According to ML-DD-RSH-CAM, H_i in yttrium gallium telluride (YGaTe3) [R3m, rhombohedral] (remark: further charges may be stable) has a transition level above valence band (+1/0) of 0.69 eV.
According to ML-HSE06 hybrid DFT, Sn on In's site in InVO4 [P2/c] (remark: further charges may be stable) has a transition level above valence band (+1/0) of 2.46 eV.
According to ML-HSE06 hybrid DFT, S_i in potassium neptunium hafnium sulfide (K3Np3HfS8) [P222, orthorhombic] (remark: further charges may be stable) has a transition level above valence band (+1/0) of 0.16 eV.
At the ML-r2SCAN with HSE06 band edges level, Rb on Ce's site in Rb2CaCeO4 [P2/m] (remark: further charges may be stable) shows a transition level above valence band (+1/0) of 0.79 eV.
At the ML-HSE06 hybrid DFT level, Mg on Y's site in YTi3N5 [Pbam] (remark: further charges may be stable) shows a transition level above valence band (+1/0) of 0.05 eV.
According to ML-HSE06 hybrid DFT, La_Hg in mercury cadmium sulfide (HgCd2S3) [Cc, monoclinic] (remark: further charges may be stable) has a transition level above valence band (+1/0) of 1.51 eV.
According to ML-HSE06 hybrid DFT, O vacancy in Fe17O21N3 [P1] (remark: further charges may be stable) has a transition level above valence band (+1/0) of 1.34 eV.
At the ML-HSE06 hybrid DFT level, O_i in Er2O11Te4 [C2/c, monoclinic] (remark: further charges may be stable; 4f levels left out) shows a transition level above valence band (+1/0) of 0.82 eV.
At the ML-DD-RSH-CAM level, V_Fr in francium indium telluride (Fr5InTe4) [I222, orthorhombic] (remark: further charges may be stable) shows a transition level above valence band (+1/0) of 0.53 eV.
At the ML-r2SCAN+rVV10 with HSE06 band edges level, W_In in AsCdInS [R3m, rhombohedral] (remark: further charges may be stable) shows a transition level above valence band (+1/0) of 0.84 eV.
At the ML-HSE06 hybrid DFT level, H_i in C6H8N2O2 [P21/c, monoclinic] (remark: further charges may be stable) shows a transition level above valence band (+1/0) of 2.26 eV.
At the ML-r2SCAN with HSE06 band edges level, interstitial Cl in SrCl2 [Pnma] (remark: further charges may be stable) shows a transition level above valence band (+1/0) of 1.95 eV.
At the ML-DD-RSH-CAM level, I_Se in OSeTh [P4/nmm, tetragonal] (remark: further charges may be stable) shows a transition level above valence band (+1/0) of 1.79 eV.
According to ML-HSE06 hybrid DFT, La on Ba's site in BaMg2As2 [P-3m1] (remark: further charges may be stable) has a transition level above valence band (+1/0) of 1.67 eV.
At the ML-HSE06 hybrid DFT level, interstitial H in AgSnO(AsO4) [C2/c] (remark: further charges may be stable) shows a transition level above valence band (+1/0) of 2.30 eV.
At the ML-HSE06 hybrid DFT level, Na_i in sodium erbium sulfide (NaErS2) [R-3m, rhombohedral] (remark: further charges may be stable; 4f levels left out) shows a transition level above valence band (+1/0) of 3.19 eV.
According to ML-HSE06 hybrid DFT, Th_Ti in N4OTa2Ti [P-421c, tetragonal] (remark: further charges may be stable) has a transition level above valence band (+1/0) of 0.28 eV.
According to ML-DD-RSH-CAM, V_Cl in Cl9Cs5Nb2S4 [Immm, orthorhombic] (remark: further charges may be stable) has a transition level above valence band (+1/0) of 1.62 eV.
At the ML-r2SCAN with HSE06 band edges level, interstitial F in ZnAu2F8 [P21/c] (remark: further charges may be stable) shows a transition level above valence band (+1/0) of 1.17 eV.
At the ML-DD-RSH-CAM level, N_C in Al4CO4 [Cmc21, orthorhombic] (remark: further charges may be stable) shows a transition level above valence band (+1/0) of 5.90 eV.
According to ML-r2SCAN with HSE06 band edges, Cr_Mg in potassium magnesium fluoride (KMgF3) [Pm-3m, cubic] (remark: further charges may be stable) has a transition level above valence band (+1/0) of 5.27 eV.
At the ML-HSE06 hybrid DFT level, Cl_S in barium nickel scandium sulfide (BaNiScS3) [Cmcm, orthorhombic] (remark: further charges may be stable) shows a transition level above valence band (+1/0) of 1.17 eV.
According to ML-r2SCAN+rVV10 with HSE06 band edges, Sn_Mn in manganese bismuth osmium selenide (Mn2Bi4OsSe10) [C2/m, monoclinic] (remark: further charges may be stable) has a transition level above valence band (+1/0) of 0.50 eV.
At the ML-r2SCAN+rVV10 with HSE06 band edges level, S_i in cesium cadmium sulfide (Cs2Cd3S4) [P42/mcm, tetragonal] (remark: further charges may be stable) shows a transition level above valence band (+1/0) of 0.55 eV.